Machine-learning estimates, not calculations

{"compound": "GaN (gallium mononitride)", "system": "complex formed by Ga-site Fe and Ga-site K", "method": "estimated HSE06", "binding energy (positive if they attract) (Fe_Ga(0) + K_Ga(-1) → Fe_Ga–K_Ga(-1)) [eV]": 0.44}
{"compound": "quartz (silicon(IV) oxide)", "space_group": "P3221", "system": "complex formed by O-site I and O-site Te", "method": "ML-estimated HSE06", "binding energy (positive if they attract) (I_O(+1) + Te_O(0) → I_O–Te_O(+1)) [eV]": 0.55}
{"compound": "HfO2", "space_group": "Pca21", "system": "Ba on Hf's site next to interstitial H", "method": "ML-estimated HSE06", "binding energy (positive if they attract) (Ba_Hf(0) + H_i(+1) → Ba_Hf–H_i(+1)) [eV]": 0.39}
{"compound": "Si (elemental silicon)", "system": "complex formed by Li at an interstitial site and N at an interstitial site", "method": "ML-predicted HSE06", "binding energy (positive if they attract) (between neutral defects) [eV]": 1.66}
{"compound": "β-Si3N4", "space_group": "P63/m", "system": "Ga on Si's site next to Ge on Si's site", "method": "ML-estimated HSE06", "binding energy (positive if they attract) (Ga_Si(0) + Ge_Si(0) → Ga_Si–Ge_Si(0)) [eV]": -0.02}
{"compound": "BN", "space_group": "F-43m", "system": "O on N's site next to Ta on B's site", "method": "estimated HSE06", "binding energy (positive if they attract) (between neutral defects) [eV]": 2.6}